Approximate values: calculated results with some random noise added.

What does approximate hybrid DFT (HSE06) give for the binding energy E$_b$ for ($\mathrm{Cl_{Te}}$–$\mathrm{v_{Cd}}$)$^{1-}$ formed from $\mathrm{Cl_{Te}}^{1+}$ + $\mathrm{v_{Cd}}^{2-}$ (energy cost of separating the pair) of the $\mathrm{Cl_{Te}}$–$\mathrm{v_{Cd}}$ center in CdTe (cadmium telluride)? about 1.44 eV.
The approximate hybrid DFT (HSE06) binding energy E$_b$ for ($\mathrm{Mg_{Si}}$–$\mathrm{Si_{N}}$)$^{2-}$ formed from $\mathrm{Mg_{Si}}^{2-}$ + $\mathrm{Si_{N}}^{0}$ (energy cost of separating the pair) for the $\mathrm{Mg_{Si}}$–$\mathrm{Si_{N}}$ center in beta-silicon nitride is 0.38 eV.
The predicted binding energy E$_b$ for ($\mathrm{Ca_{Hf}}$–$\mathrm{N_{O}}$)$^{4+}$ formed from $\mathrm{Ca_{Hf}}^{0}$ + $\mathrm{N_{O}}^{4+}$ (energy cost of separating the pair) for the $\mathrm{Ca_{Hf}}$–$\mathrm{N_{O}}$ center in baddeleyite-type hafnia (remark: the host may rearrange around Ca_Hf–N_O(+4); Ca_Hf–N_O(+4) may not be converged; the host may rearrange around Ca_Hf(0)), using approximate PBE0, is about 2.03 eV.
Entry for the $\mathrm{v_{O}}$–$\mathrm{H_{i}}$ center in wurtzite beryllium oxide (remark: the atom fills the vacancy): approximate hybrid DFT (HSE06) binding energy E$_b$ for Fermi energy at mid-gap (energy cost of separating the pair) = 4.02 eV.
Turning to the $\mathrm{F_{O}}$–$\mathrm{H_{i}}$ center in tetragonal HfSiO$_4$ (hafnium silicate) (No. 141) (remark: the host may rearrange around F_O–H_i(-2); the host may rearrange around F_O(-1)), the approximate hybrid DFT (HSE06) binding energy E$_b$ for ($\mathrm{F_{O}}$–$\mathrm{H_{i}}$)$^{2-}$ formed from $\mathrm{F_{O}}^{1-}$ + $\mathrm{H_{i}}^{1-}$ (energy cost of separating the pair) amounts to about -0.58 eV.
The approximate DFT (r2SCAN) data give the binding energy E$_b$ for ($\mathrm{N_{O}}$–$\mathrm{N_{O}}$)$^{2+}$ formed from $\mathrm{N_{O}}^{0}$ + $\mathrm{N_{O}}^{2+}$ (energy cost of separating the pair) for the $\mathrm{N_{O}}$–$\mathrm{N_{O}}$ center in rhombohedral perovskite LAO (remark: the host may rearrange around N_O(+2)) as about 2.6 eV.
Turning to the $\mathrm{Ca_{La}}$–$\mathrm{Sr_{La}}$ center in rhombohedral perovskite LAO, the approximate hybrid DFT (HSE06) binding energy E$_b$ for ($\mathrm{Ca_{La}}$–$\mathrm{Sr_{La}}$)$^{2-}$ formed from $\mathrm{Ca_{La}}^{1-}$ + $\mathrm{Sr_{La}}^{1-}$ (energy cost of separating the pair) amounts to about -0.09 eV.
The predicted binding energy E$_b$ for ($\mathrm{Sb_{Sn}}$–$\mathrm{Zn_{Sn}}$)$^{0}$ formed from $\mathrm{Sb_{Sn}}^{1+}$ + $\mathrm{Zn_{Sn}}^{1-}$ (energy cost of separating the pair) for the $\mathrm{Sb_{Sn}}$–$\mathrm{Zn_{Sn}}$ center in rutile tin dioxide (No. 136), using approximate PBE0, is 0.68 eV.
Result for C on O's site next to interstitial Cu in α-Al2O3 (R-3c) (remark: a level of C_O–Cu_i may be missing), approximate PBE0 level, binding energy E$_b$ for ($\mathrm{C_{O}}$–$\mathrm{Cu_{i}}$)$^{1+}$ formed from $\mathrm{C_{O}}^{0}$ + $\mathrm{Cu_{i}}^{1+}$ (energy cost of separating the pair): 1.34 eV.
